Estimates from a network trained on simulations for known or invented materials (not simulated directly)

monoclinic In2TaO5 (P2/c, No. 13), O interstitial by ML-r²SCAN+rVV10 with HSE06 band edges (remark: further charges may be stable) -> (+/0) donor level above the valence band 0.75 eV